All values below are estimates from a machine-learned model of what the named method would give, not calculations or measurements. Some random noise has been added.

The binding energy for the Cr interstitial adjacent to the O monovacancy in litharge-type SnO (remark: all defects neutral), according to ML-HSE06, is about 0.6 eV.
For the defect binding energy (pair and separate parts all uncharged, positive means bound) of the Co_i defect and Cl substituting for O on neighbouring sites in SnO (P4/nmm), ML-HSE06 yields 0.5 eV.
Q: What is the ML-HSE06 pair binding energy (neutral charge states, negative if unbound) for a defect pair in quartz-type GeO2 with interstitial O next to Sb at a site normally held by O? A: 2.44 eV.
With exchange and correlation described by ML-HSE06, the binding energy (drop in energy from two distant neutral defects to one neutral pair) for Cl at a site normally held by S and interstitial Zr on neighbouring sites in bulk 2H-MoS2 is about 0.7 eV.
At the ML-HSE06 level, the binding energy (energy released when two neutral defects form a neutral pair) for the Na_i defect in the first coordination shell of Ag at an interstitial site in Al2O3 (C2/m) is 0.9 eV.
The ML-HSE06 value of the defect binding energy (pair and separate parts all uncharged, positive means bound) for interstitial Ru paired with the Ru interstitial at nearest-neighbour distance in orthorhombic Si2N2O is about 2.4 eV.
We consider interstitial Cr next to Cl on the O sublattice in cuprite Cu2O, for which the ML-HSE06 pair stabilization energy (energy saved by combining two neutral defects into a neutral complex) is 0.6 eV.
With ML-HSE06, the pairing energy (isolated neutral defects minus neutral pair, positive if bound) for monolayer WS2 with the Ni_W substitutional defect sitting right next to one O atom adsorbed on the sheet is about 1.2 eV.
